Surrogate-model predictions

crystal, space group, system, method, remark, (0/+2) charge transition level above the VBM [eV]
hafnium oxide HfO₂, Pca2₁, interstitial K atom neighboring F substituting for O, estimated HSE06, shallow levels aren't counted, 5.15